Rough figures, taken from calculations and perturbed at random.

Using approximate r2SCAN+rVV10 with HSE06 band edges, we find that the n-type SBH for the tungsten disulfide monolayer/iridium(110) interface (remark: this method failed a lab check: a barrier's change between two contacts, against spectra) is about 1.13 eV.
For the Rh host with C solute at T = 550 K, the approximate r2SCAN grain-boundary segregation free energy ΔG_seg is about -0.8 eV.
If approximate r2SCAN+rVV10 with HSE06 band edges is used for the 2D heterostructure hafnium disulfide/copper tungsten sulfide (remark: this method failed a lab check: barrier for holes), the resulting valence band discontinuity ΔE_v (positive if higher in Cu₂WS₄) is about 0.65 eV.
[approximate HSE06] The transition level ε(0/1−) measured down from the CBM for substitutional Y on the Ge site in hexagonal germanium oxide (remark: Y_Ge can rearrange into a lower defect) is 3.4 eV.
Method: approximate r2SCAN with hybrid band edges; property: valence band discontinuity ΔE_v (positive if higher in 4H-SiC); structure: the magnesium metasilicate/4H-SiC insulator-semiconductor interface (remark: a learned potential made the glass); value: about 2.6 eV.
The approximate r2SCAN number for the migration barrier in the (0 0 1) plane of diffusion of Ti-site Zn via Ti vacancies in hcp titanium (P6₃/mmc) is 0.8 eV.
[approximate r2SCAN+rVV10] The work of separation (WoS) for P63/m PrBr3(10-11) on I4/mmm Ba2SnO4(001) is about 0.30 J/m2.
System: I4/mmm Ca2ZnN2(001) on R-3m Bi2Se3(0001); functional: approximate r2SCAN+rVV10 with HSE06 band edges; conduction band discontinuity ΔE_c (positive if higher in Ca₂ZnN₂): about 2.75 eV.
